- Ia-3 In2O3 (110)/P63/mmc BN (0001) heterojunction: ML-r2SCAN+rVV10 with HSE06 band edges valence offset (film less substrate) -0.44 eV
- Pnnm PtO2 (110)/R-3m NaRhO2 (10-14) heterojunction: ML-r2SCAN+rVV10 with HSE06 band edges valence offset (film less substrate) 0.01 eV
- R-3m KNdTe2 (10-14)/P21/c Ag2SiS3 (10-1) heterojunction: ML-r2SCAN+rVV10 with HSE06 band edges (remark: 4f levels left out) valence offset (film less substrate) 0.81 eV
- P-3m1 ZrS2 (0001)/R-3m RbTmO2 (10-14) heterojunction: ML-r2SCAN+rVV10 with HSE06 band edges (remark: 4f levels left out) valence offset (film less substrate) -0.53 eV
- R-3m NaLuS2(0001) on F-43m InSb(100): ML-r2SCAN+rVV10 with HSE06 band edges valence offset (film less substrate) -1.36 eV
- Fm-3m RbH (110)/C2/m MnPS3 (001) heterojunction: ML-r2SCAN+rVV10 with HSE06 band edges valence offset (film less substrate) 1.93 eV
- Fm-3m CaSe (100)/F-43m BeTe (110) heterojunction: ML-r2SCAN+rVV10 with HSE06 band edges valence offset (film less substrate) -0.40 eV
- P-4m2 AlInP2(100) [zincblende (110)] on F-43m LiZnP(110): ML-r2SCAN+rVV10 with HSE06 band edges valence offset (film less substrate) -0.43 eV
- C2/c Bi2Se3O10(100) on Fm-3m NaBr(100): ML-r2SCAN+rVV10 with HSE06 band edges valence offset (film less substrate) -1.53 eV
- F-43m GaP(111)B on Cc Cu2SiSe3(010): ML-r2SCAN+rVV10 with HSE06 band edges valence offset (film less substrate) -0.32 eV
- P63mc BeO (10-10)/I-42d CuInS2 (110) heterojunction: ML-r2SCAN+rVV10 with HSE06 band edges valence offset (film less substrate) -3.31 eV
- Fm-3m NaI(110) on Pnma SrH2(001): ML-r2SCAN+rVV10 with HSE06 band edges valence offset (film less substrate) -0.31 eV